Surrogate-model predictions

monoclinic HfO2 [P21/c], K on Hf's site next to Nb on Hf's site | surrogate hybrid DFT (HSE06) (remark: shallow levels aren't counted) | (2+/+) defect level above the top of the valence band 0.71 eV